These calculated values have been blurred a little, so none is exact.

The approximate r2SCAN+rVV10 with HSE06 band edges number for the barrier height for electrons going from Rb2S to Ca3SnO of cubic Ca3SnO(110)/cubic Rb2S(111) is 0.0 eV.
For reference, the approximate HSE migration barrier E_m in the [1 0 0] direction for Ti diffusing interstitially in ordered ferroelectric Hf0.5Zr0.5O2 (net charge +4) (remark: The lowest form's or the saddle's largest moves, in the smaller cell and then in HSE06, add up to over 0.8 Å, so HSE06's value is less sure) is about 2.93 eV.
For O-site C in low quartz (SiO2), we find the approximate HSE acceptor level (-/0) above E_v to be about 5.5 eV.
The table lists the approximate r2SCAN+rVV10 with HSE06 band edges barrier height for holes going from CsF to InSb for cubic CsF(100)/cubic InSb(100) as about -3.9 eV.
Note that the approximate r2SCAN+rVV10 unrelaxed work of separation W_sep for the single-layer PdSe2/Cd(10-10) interface is about 0.47 J/m².
The barrier height for electrons going from Al4C3 to ThO2 for cubic ThO2(111)/rhombohedral Al4C3(0001), according to approximate r2SCAN+rVV10 with HSE06 band edges, is 0.75 eV.
For reference, the approximate HSE acceptor level (-/0) above E_v for the Ti-C pair (Ti_{Si}–C_{Si}) in beta-Si3N4 (P63/m) is about 3.3 eV.
Approximate r²SCAN ΔG_seg (bulk → GB) for S-doped Pt at 850 K: -1.0 eV.
The short answer is that the approximate r²SCAN binding energy (Ge_{Si}^0 + O_{i}^0 → (Ge_{Si}–O_{i})^0, positive if bound) for the O-Ge pair (O_{i}–Ge_{Si}) in 4H-SiC is -0.09 eV.
If you need the unrelaxed work of separation W_sep for the single-layer PtSe2/Rh(111) interface, approximate r2SCAN+rVV10 gives about 1.75 J/m².
Within the approximate HSE approximation, the binding energy (neutral defects, positive if bound) for the vacancy-Ga pair (V_{Sn}–Ga_{Sn}) in α-SnO takes the value 1.05 eV.
The E_seg (bulk → site) obtained with approximate r2SCAN (VASP, unrelaxed, k points: 4, spin orbit: False) for In substituting for Ge in plane 5 (site 3, 2 Ge and 2 Si neighbors) at the a-Ti0.50(Si,Ge)0.50/Si0.5Ge0.5 interface, sample 10 is about -0.3 eV.
Q: What is the approximate HSE06 (Ansatz, on a learned potential's structure, coarse mesh) segregation energy per defect for a Σ27(552) grain boundary in Mo with S in hole 1? A: -3.61 eV.
Approximate HSE predicts the energy for Ga-site substitution in the GaN interior with respect to the main interfacial site for the Sc-on-Al or Sc-on-Ga substitutional defect at the interface of Al0.25Ga0.75N on (0001) GaN (2.85 x 10^14 cm^-2) to be about 0.05 eV.
We report the approximate HSE migration barrier E_m in the [0 0 1] direction for Au diffusing interstitially in zircon-type ZrSiO4 (singly negative) as 0.48 eV.
The value we adopt for the approximate HSE binding energy (neutral defects, positive if bound) of the vacancy-Ti pair (V_{S}–Ti_{Mo}) in molybdenite (MoS2) (P63/mmc) is about 0.6 eV.
If you need the segregation energy per defect for the O-doped Cu Σ5(210) grain boundary (interstitial site 1, 2× cell), approximate r²SCAN gives about -1.5 eV.
